Be7HgTe8 in C2, #5 by ML-hybrid DFT (HSE06) -> estimated electronic band gap 2.4 eV
PbHfxSn1−xO3 (x = 0.75)/CaxPb1−xSnO3 (x = 0.5) heterojunction on SrSnO3(001) by an ML model of a dielectric-dependent hybrid + SOC (remark: this method failed a lab check) -> E_v(first layer) - E_v(second layer) 0.0 eV
cubic perovskite EuCsCl3 by ML-hybrid DFT (HSE06) -> high-frequency dielectric constant 2.6
RhIr2Al7TaSc in F-43m, #216 by ML-hybrid DFT (HSE06) -> estimated electronic band gap 0.1 eV
Sc4C3 in I-43d, #220, Ba_Sc, in the growth that favours it most by ML-r2SCAN with HSE06 band edges (remark: further charges may be stable) -> formation energy ΔE_f with the Fermi level at the center of the bandgap 3.7 eV
Ba3CuTa2O9 in Pn-3m, C on O's site by ML-DD-RSH-CAM (remark: further charges may be stable) -> acceptor level (0/1-) above E_v 3.3 eV
a-SiO2/a-HfO2 (oxide layer: 50% Ga + 50% Pr) by ML-DFT (r2SCAN) (remark: a learned potential made the glass; this method failed a lab check; the HfO2 is largely crystalline) -> change in threshold voltage -0.33 V
Ba2Si5N8 in Pmn21, #31, P_Si by ML-r2SCAN with HSE06 band edges (remark: further charges may be stable) -> donor level (1+/0) above E_v 3.9 eV
amorphous Ga–Se–S (55 at.% Ga, 7 at.% Se and 38 at.% S) by an ML model of a learned potential -> mass density (ρ) 3.9 g cm⁻³
Au(110)/SnO monolayer contact by ML-r2SCAN+rVV10 -> work of adhesion W_adh for rigid separation 1.2 J m⁻²
In2PTe in Cmmm by ML-DFT (r2SCAN) -> bulk resistivity at room temperature 26 μΩ·cm
BaScCoNi5As4 in R3m by ML-DFT (r2SCAN) -> E_f -0.6 eV per atom
Pt3Sn(111) on LiF(001) (rock salt structure) by ML-r2SCAN+rVV10 with HSE06 band edges -> electron barrier height 6.4 eV
CaxPb1−xZrO3 (x = 0.5)/PbSnO3 heterojunction on SrSnO3(001) by an ML model of a dielectric-dependent hybrid + SOC (remark: this method failed a lab check) -> E_v(first layer) - E_v(second layer) 0.5 eV
MnCd16Hg15O16Se16 in P1, #1 by ML-DFT (r2SCAN) -> estimated electronic band gap 0.0 eV
amorphous Y0.57Hf0.43Ox by ML-r2SCAN+rVV10 (remark: a learned potential made the glass) -> mass density (ρ) 7.1 g cm⁻³
paracelsian-type Ga2SrSi2O8 by ML-r2SCAN+U -> estimated electronic band gap 4.7 eV
Be2GeO4 in Pmn21, #31 by ML-DFT (r2SCAN) -> ε(0) 7
Sc4BaO6 in Cmcm, #63 by ML-DFT (r2SCAN) -> estimated electronic band gap 0.0 eV
YAg on SiGe(110) by ML-r2SCAN with HSE06 band edges (remark: this method failed a lab check) -> electron barrier height 0.5 eV
C15 ZrW2(100) contact to orthorhombic PdSe2(001) by ML-r2SCAN+rVV10 with HSE06 band edges (remark: this method failed a lab check) -> electron barrier height 0.3 eV
Mn3AsO6 in R-3, #148 by ML-PBEsol+U -> high-frequency dielectric constant 4.6
Cu3Au on amorphous SiO2 by ML-DFT (r2SCAN) (remark: a learned potential made the glass) -> work of adhesion W_ad for rigid separation 0.3 J m⁻²
amorphous InSiAlOx (In:Si:Al = 78:16:6) by ML-r2SCAN+rVV10 (remark: a learned potential made the glass) -> mass density (ρ) 6.0 g cm⁻³
amorphous Ga0.65P0.24Ta0.11Ox by ML-r2SCAN+rVV10 (remark: a learned potential made the glass) -> formation energy E_f -2.3 eV per atom
Mo3Ni7Ra2O18 in Cm, #8 by ML-GW (G₀W₀@r2SCAN) -> estimated electronic band gap 2.8 eV
Al3Sc2La (111) surface in P4/mmm, #123 by ML-DFT (r2SCAN) -> surface energy 1.2 J m⁻²
Sr2BaSbN in P4/mmm, #123 by ML-r2SCAN+rVV10 -> modulus of elasticity in shear 37 GPa
ZrHf3N in Pm-3m, #221 by ML-DFT (r2SCAN) -> compression modulus 148 GPa
V2InLaO8 in I-4m2, #119 by ML-r2SCAN+U -> modulus of elasticity in shear 38 GPa
Au2GaN3 in Cm, #8, at 300 K by ML-DFT (r2SCAN) -> k_L (no isotope scattering) 33 W/m·K
orthorhombic CaTiO3(001)/zircon-type YVO4(100) by ML-r2SCAN+rVV10 with HSE06 band edges -> E_v(film) - E_v(substrate) 0.5 eV